Estimates for ideal, clean interfaces

estimated r2SCAN+rVV10 run on Pt3Sn(111) bonded to CoSi2(110) (fluorite structure) (remark: this method has passed no lab check, and failed one on pairs that react) finished: work of separation = 3.2 J/m²
estimated r2SCAN+rVV10 run on Ti(10-10) [P6_3/mmc] with a MoP(10-11) [P-6m2] overlayer finished: work of separation = 4.7 J/m²